Surrogate-model predictions (not calculations):

| compound | functional | remark | result |
|---|---|---|---|
| interface of gallium antimonide with AlAsSb (37.5% Sb), coherently strained to (001)-oriented In0.25Ga0.75As | ML-HSE06 + spin-orbit coupling | this method failed a lab check | electron barrier from GaSb into AlAs0.625Sb0.375 -0.13 eV |
| interface of Al0.75Ga0.25As0.875P0.125 with GaPSb (31.25% Sb), coherently strained to (001)-oriented GaAs | ML-HSE06 + spin-orbit coupling | this method failed a lab check | electron barrier from Al0.75Ga0.25As0.875P0.125 into GaP0.6875Sb0.3125 0.16 eV |
| interface of GaAsP (12.5% P) with InAlAs (12.5% In), coherently strained to (110)-oriented AlAs0.6875P0.3125 | ML-HSE06 + spin-orbit coupling | this method failed a lab check | electron barrier from GaAs0.875P0.125 into In0.125Al0.875As -0.17 eV |
| interface of GaAsSb (81.25% Sb) with InAlP (75% In), coherently strained to (001)-oriented InP | ML-HSE06 + spin-orbit coupling | this method failed a lab check | electron barrier from GaAs0.1875Sb0.8125 into In0.75Al0.25P -0.06 eV |
| GaAs/GaP on GaAs(001) | ML-HSE06 + spin-orbit coupling | this method failed a lab check | electron barrier from GaAs into GaP 0.02 eV |
| interface of Hg0.4375Cd0.5625Se0.8125Te0.1875 with InGaAs (56.25% In), coherently strained to (001)-oriented CdSe | ML-HSE06 + spin-orbit coupling | this method failed a lab check | electron barrier from Hg0.4375Cd0.5625Se0.8125Te0.1875 into In0.5625Ga0.4375As 0.15 eV |
| interface of SiGe (25% Ge) with Si0.4375Ge0.53125Sn0.03125, coherently strained to (001)-oriented Si0.25Ge0.75 | ML-HSE06 + spin-orbit coupling | this method failed a lab check | electron barrier from Si0.75Ge0.25 into Si0.4375Ge0.53125Sn0.03125 0.35 eV |
| interface of CdMgS (18.75% Cd) with zinc selenide, coherently strained to (001)-oriented Si0.375Ge0.625 | ML-HSE06 + spin-orbit coupling | this method failed a lab check | electron barrier from Cd0.1875Mg0.8125S into ZnSe -0.19 eV |
| interface of zinc telluride with indium antimonide, coherently strained to (001)-oriented ZnTe | ML-HSE06 + spin-orbit coupling | this method failed a lab check | electron barrier from ZnTe into InSb -0.86 eV |
| interface of AlAsSb (81.25% Sb) with In0.5Al0.5As0.875Sb0.125, coherently strained to (001)-oriented In0.875Al0.125As | ML-HSE06 + spin-orbit coupling | this method failed a lab check | electron barrier from AlAs0.1875Sb0.8125 into In0.5Al0.5As0.875Sb0.125 -0.66 eV |
| InAs0.625P0.375/In0.125Ga0.875Sb on ZnTe(001) | ML-HSE06 + spin-orbit coupling | this method failed a lab check | electron barrier from InAs0.625P0.375 into In0.125Ga0.875Sb 0.67 eV |
| interface of InGaP (87.5% In) with AlAsSb (68.75% Sb), coherently strained to (001)-oriented In0.125Al0.875As | ML-HSE06 + spin-orbit coupling | this method failed a lab check | electron barrier from In0.875Ga0.125P into AlAs0.3125Sb0.6875 0.30 eV |
| Ge0.875Sn0.125/Si0.0625Ge0.9375 on Si0.75Ge0.25(001) | ML-HSE06 + spin-orbit coupling | this method failed a lab check | electron barrier from Ge0.875Sn0.125 into Si0.0625Ge0.9375 0.10 eV |
| interface of AlGaAs (56.25% Al) with AlGaP (93.75% Al), coherently strained to (001)-oriented GaAs | ML-HSE06 + spin-orbit coupling | this method failed a lab check | electron barrier from Al0.5625Ga0.4375As into Al0.9375Ga0.0625P -0.64 eV |
| AlAs0.5P0.3125Sb0.1875/In0.1875Al0.3125Ga0.5As on In0.375Ga0.625As(001) | ML-HSE06 + spin-orbit coupling | this method failed a lab check | electron barrier from AlAs0.5P0.3125Sb0.1875 into In0.1875Al0.3125Ga0.5As 0.01 eV |
| GaAs/Si0.59375Ge0.40625 on Ge(001) | ML-HSE06 + spin-orbit coupling | this method failed a lab check | electron barrier from GaAs into Si0.59375Ge0.40625 -0.36 eV |
| interface of In0.1875Al0.6875Ga0.125N with In0.25Al0.3125Ga0.4375N, coherently strained to (0001)-oriented GaN | ML-HSE06 + spin-orbit coupling | this method failed a lab check | electron barrier from In0.1875Al0.6875Ga0.125N into In0.25Al0.3125Ga0.4375N -0.54 eV |
| interface of GaAsSb (62.5% Sb) with zinc telluride, coherently strained to (001)-oriented InAs | ML-HSE06 + spin-orbit coupling | this method failed a lab check | electron barrier from GaAs0.375Sb0.625 into ZnTe 0.97 eV |
| interface of InGaAs (56.25% In) with GaAsSb (6.25% Sb), coherently strained to (001)-oriented In0.0625Al0.9375P | ML-HSE06 + spin-orbit coupling | this method failed a lab check | electron barrier from In0.5625Ga0.4375As into GaAs0.9375Sb0.0625 0.41 eV |
| interface of gallium antimonide with HgCdSe (31.25% Hg), coherently strained to (001)-oriented InP | ML-HSE06 + spin-orbit coupling | this method failed a lab check | electron barrier from GaSb into Hg0.3125Cd0.6875Se -1.16 eV |
| In0.375Al0.625As0.6875Sb0.3125/Al0.875Ga0.125As0.1875Sb0.8125 on GaSb(110) | ML-HSE06 + spin-orbit coupling | this method failed a lab check | electron barrier from In0.375Al0.625As0.6875Sb0.3125 into Al0.875Ga0.125As0.1875Sb0.8125 0.64 eV |
| interface of AlAsSb (81.25% Sb) with InAlSb (12.5% In), coherently strained to (110)-oriented Al0.875Ga0.125Sb | ML-HSE06 + spin-orbit coupling | this method failed a lab check | electron barrier from AlAs0.1875Sb0.8125 into In0.125Al0.875Sb 0.08 eV |
| interface of Hg0.25Zn0.6875Cd0.0625S0.5Se0.5 with Al0.75Ga0.25As0.4375Sb0.5625, coherently strained to (001)-oriented InP | ML-HSE06 + spin-orbit coupling | this method failed a lab check | electron barrier from Hg0.25Zn0.6875Cd0.0625S0.5Se0.5 into Al0.75Ga0.25As0.4375Sb0.5625 0.95 eV |
| interface of gallium antimonide with InAlAs (93.75% In), coherently strained to (001)-oriented In0.25Al0.75Sb | ML-HSE06 + spin-orbit coupling | this method failed a lab check | electron barrier from GaSb into In0.9375Al0.0625As -0.68 eV |